Machine-learning estimates, not calculations

cubic TmAu (111) grown on zinc-blende ZnTe (110) by ML-estimated r2SCAN+rVV10 (remark: this method failed a lab check: work of separation) → work per unit area to separate the interface into two free surfaces 1.53 J/m2
cubic YMg (100) grown on tetragonal TiH₂ (101) by ML-estimated r2SCAN+rVV10 → work per unit area to separate the interface into two free surfaces 2 J/m2
β-Mo₂N (001) grown on hexagonal PtSn (10-10) by ML-estimated r2SCAN+rVV10 → work per unit area to separate the interface into two free surfaces 1.88 J/m2
monoclinic TaSb₂ (20-1) grown on cubic Ta₃Al₂C (100) by ML-estimated r2SCAN+rVV10 → work per unit area to separate the interface into two free surfaces 2.22 J/m2
L12 Ni₃Si (110) grown on cubic PtAl (110) by ML-estimated r2SCAN+rVV10 → work per unit area to separate the interface into two free surfaces 4.26 J/m2
film of Rh (111) on N-terminated ε-Fe2N-structured Ta₂N (11−21) by ML-estimated r2SCAN+rVV10 (remark: this method has passed no lab check, and failed one on pairs that react) → reversible work per unit area to separate the interface into two free surfaces 3.52 J/m2
trigonal Ag₂F (10-10) grown on monoclinic BiSe₂ (100) by ML-estimated r2SCAN+rVV10 (remark: this method failed a lab check: work of separation) → work per unit area to separate the interface into two free surfaces 0.98 J/m2
α-Th (111) grown on tetragonal CoSn₂ (100) by ML-estimated r2SCAN+rVV10 → work per unit area to separate the interface into two free surfaces 2.61 J/m2
I4/mmm NbGa3(001) on Cmcm HfSi2(010) by ML-estimated r2SCAN+rVV10 → work per unit area to separate the interface into two free surfaces 4.22 J/m2
P6/mmm ZrB2(0001) on Cmcm BaPd(010) by ML-estimated r2SCAN+rVV10 → work per unit area to separate the interface into two free surfaces 1.9 J/m2
orthorhombic RuB₂ (110) grown on hexagonal Zr₅Al₃C (10-10) by ML-estimated r2SCAN+rVV10 → work per unit area to separate the interface into two free surfaces 4.1 J/m2
F-43m BN(110) on I4/mmm CsAuCl3(001) by ML-estimated r2SCAN+rVV10 → work per unit area to separate the interface into two free surfaces 0.22 J/m2